Surrogate-model predictions

Formula & Symmetry & Case & Theory & Remark & Result \\
\hline
monoclinic HfO2 & - & N in interstitial configuration with charge +1 & estimated r2SCAN & - & migration energy 2.37 eV \\
3C-SiC & F-43m & extra O atom between lattice sites in the first coordination shell of a single Ti atom replacing Si & estimated HSE06 & shallow levels aren't counted & thermodynamic +1/0 level above the valence band 0.27 eV \\